Machine-learning estimates, not calculations

P6/mmm ZrB2(11-20) on P4/mmm NbIr(100) was studied in ML-estimated r²SCAN+rVV10, where its separation work equals 4.91 J/m^2.
Within ML-estimated r²SCAN+rVV10, Fm-3m PaAs(100) on Pm-3m ScRh3(111) is found to have a separation work of 3.63 J/m^2.